Surrogate-model predictions

| Crystal | Case | Method | Remark | Transition level below conduction band (-1/-2) [eV] |
|---|---|---|---|---|
| sapphire (Al2O3) | nearest-neighbour pair of Hf occupying one Al site and S substituting for O | ML-HSE06 | shallow levels aren't counted | 0.19 |